Surrogate-model predictions

{"formula": "calcium pyrotantalate (110)/titanium dioxide (101) (I4_1/amd) interface", "xc": "ML-r2SCAN+rVV10", "work of separation [J m⁻²]": 1.19}
{"formula": "iridium(111)/tantalum triselenide (10-1) interface", "xc": "ML-r2SCAN+rVV10", "work of separation [J m⁻²]": 1.01}
{"formula": "ZrMo2(110)/nickel(II) sulfide (11-20) interface", "xc": "ML-r2SCAN+rVV10", "work of separation [J m⁻²]": 3.84}
{"formula": "Bi3Se4(0001)/magnesium(10-11) interface", "xc": "ML-r2SCAN+rVV10", "work of separation [J m⁻²]": 1.89}
{"formula": "AuSn4(010)/YPo(100) interface", "xc": "ML-r2SCAN+rVV10", "work of separation [J m⁻²]": 1.26}
{"formula": "diamond-structured carbon(001) covered by iridium(111)", "xc": "ML-r2SCAN+rVV10", "remark": "this method failed its lab check", "work of separation [J m⁻²]": 3.72}
{"formula": "Nb3B2(100)/copper monotelluride (001) interface", "xc": "ML-r2SCAN+rVV10", "work of separation [J m⁻²]": 2.39}
{"formula": "magnesium aluminate (100)/aluminum phosphide (100) interface", "xc": "ML-r2SCAN+rVV10", "work of separation [J m⁻²]": 3.32}
{"formula": "erbium oxyselenide (0001)/potassium bromide (100) interface", "xc": "ML-r2SCAN+rVV10", "work of separation [J m⁻²]": 0.28}
{"formula": "Cr3C(001)/Na2PtO2(011) interface", "xc": "ML-r2SCAN+rVV10", "remark": "this method failed a lab check: work of separation", "work of separation [J m⁻²]": 1.85}
{"formula": "Pt2Te3(0001)/potassium tetrachloroplatinate (100) interface", "xc": "ML-r2SCAN+rVV10", "remark": "this method failed a lab check: work of separation", "work of separation [J m⁻²]": 0.17}
{"formula": "β-silicon nitride-structured silicon nitride (10−10) covered by cobalt aluminide (110)", "xc": "ML-r2SCAN+rVV10", "remark": "this method failed its lab check", "work of separation [J m⁻²]": 2.11}
{"formula": "NbAu2(10-10)/silver metagermanate (001) interface", "xc": "ML-r2SCAN+rVV10", "remark": "this method failed a lab check: work of separation", "work of separation [J m⁻²]": 3.52}
{"formula": "V3Sb(110)/zinc(0001) interface", "xc": "ML-r2SCAN+rVV10", "work of separation [J m⁻²]": 3.9}
{"formula": "Pm-3m ScAl3(111) on R-3m LiCoO2(0001)", "xc": "ML-r2SCAN+rVV10", "remark": "this method failed a lab check: work of separation", "work of separation [J m⁻²]": 0.98}
{"formula": "zirconium monogermanide (010)/rubidium hexachlorotellurate (100) interface", "xc": "ML-r2SCAN+rVV10", "remark": "this method failed a lab check: work of separation", "work of separation [J m⁻²]": 0.83}